Surrogate-model predictions

- α-Al2O3, nearest-neighbor pair of a sodium atom at an interstitial site and substitutional sulfur on the oxygen sublattice: ML-estimated HSE06 fixed-charge binding energy (q = +5) -1.1 eV
- 4H-SiC in P63mc, B on C's site next to Sn on C's site: ML-HSE06 binding energy (positive if they attract) (B_C(-1) + Sn_C(0) → B_C–Sn_C(-1)) 0.12 eV
- zinc blende GaAs in F-43m, complex of the cobalt interstitial and the vanadium interstitial: estimated HSE binding energy (positive if they attract) (Co_i(+1) + vanadium_i(+2) → Co_i–vanadium_i(+3)) -0.42 eV
- monoclinic HfO2, Ti at a site normally held by Hf with I occupying one O site as its nearest neighbour: surrogate HSE06 binding energy, neutral complex from neutral partners 2.66 eV